Crystal, Symmetry, Case, Functional, Remark, Result
In3 O6 Sn1, "R3, rhombohedral", -, ML-r2SCAN+rVV10, -, formation energy -1.8 eV/atom
As16 Mg8 Si1 Sn7, "I-4, tetragonal", -, ML-HSEsol, -, estimated band gap 1.4 eV
Eu1 F7 Hf1, "P21, monoclinic", -, ML-r2SCAN+D4, -, shear modulus 28 GPa
Ag1 Al1 Ba1 Ga2, "Imm2, orthorhombic", -, ML-r2SCAN meta-GGA, -, bulk modulus 56 GPa
"In0.1875Al0.6875Ga0.125N/Mg0.125Cd0.125Zn0.75O interface, strained to GaN (0001)", -, -, ML-HSE06+SOC, this method failed a lab check, hole barrier from the first layer into the second -0.3 eV
Ga-doped Au at 800 K, -, -, ML-r2SCAN meta-GGA, -, free energy of segregation to grain boundaries -0.3 eV
Ba5Pb2As, Pbam, (110) surface, ML-r2SCAN+rVV10, -, work function 2.3 eV
"In0.125Al0.5Ga0.375N/GaN interface, strained to GaN (0001)", -, -, ML-HSE06+SOC, this method failed a lab check, electron barrier from the first layer into the second -0.2 eV
amorphous Al0.9Nd0.1O1.09N0.27 on GaN, -, -, ML-r2SCAN with hybrid band edges, a learned potential made the glass; this method failed a lab check; 4f levels left out, electron barrier 2.1 eV
As2 Ba1 Cu2 O8, "P-1, triclinic", -, ML-HSE06 hybrid DFT, -, estimated band gap 4.1 eV
Ge2 Se3 Te2, "R-3m, rhombohedral", -, ML-r2SCAN+D4, -, bulk modulus 35 GPa
"Fe-B-Al metallic glass (33 at.% B and 14 at.% Al, balance Fe)", -, -, ML-r2SCAN meta-GGA, a learned potential made the glass; the modulus is about 15% above a fully relaxed glass's, Young's modulus 199 GPa
amorphous Sb36Si64, -, -, ML-r2SCAN+rVV10, a learned potential made the glass, formation energy 0.2 eV/atom
"In0.6875Al0.3125P/AlAs interface, strained to Si0.75Ge0.25 (001)", -, -, ML-HSE06+SOC, this method failed a lab check, electron barrier from the first layer into the second -0.1 eV
Cs2 F8 U1, "Imm2, orthorhombic", -, ML-r2SCAN meta-GGA, -, formation energy -3.4 eV/atom
Ir5 Sc6(105) surface, "I4/mmm, tetragonal", -, ML-RPBE, -, adsorption energy of OH by RPBE -1.9 eV
P42/nmc HfO2(101) on Cmcm CaPtO3(001), -, -, ML-r2SCAN+rVV10, this method failed a lab check, work of separation 1.7 J/m²
Al3 Lu1 O6, "P32, trigonal", -, ML-DD-r2SCANH with spin-orbit coupling, -, estimated band gap 8.1 eV
lanthanum orthovanadate (LaVO4), "I41/amd, tetragonal", -, ML-r2SCAN meta-GGA, -, formation energy -3.3 eV/atom
"Fe2P on Si(111), with segregated Mg", -, -, ML-r2SCAN with HSE06 band edges, this method failed a lab check, electron barrier 0.3 eV
Sr2Zr3Zn6Pt3Rh2, C2/m, -, ML-r2SCAN meta-GGA, -, formation energy -0.7 eV/atom
Sn10H13Se3O, P-1, -, ML-r2SCAN+rVV10, -, formation energy -0.2 eV/atom
Au2 Cl2 O1, "P-1, triclinic", -, ML-r2SCAN+rVV10, -, hole mass 0.9 m_e
Al2 Co1 Mo2 Pd1 Ta2, "P4/mmm, tetragonal", -, ML-r2SCAN meta-GGA, -, shear modulus 95 GPa